At the ML-DFT-HSE06 level, manganese diiodide (MnI$_2$) (P4$_2$/mbc, tetragonal) shows an electronic part of the relative permittivity (ε$_{el}$) of 4.5. At the ML-r2SCAN+rVV10 with HSE06 band edges level, AgMg(110) on KTaO3(110) (cubic perovskite structure) shows an electron Schottky barrier of -0.5 eV. At the ML-r2SCAN+rVV10 level, a (101)-oriented surface of lithium sulphide (Li$_2$S) (Pnma, orthorhombic) shows a surface energy γ of 0.6 J/m2. According to ML-DFT-r2SCAN, Ge$_2$LaNi$_2$ (P4/nmm, tetragonal) has an estimated E$_{gap}$ of 0.0 eV.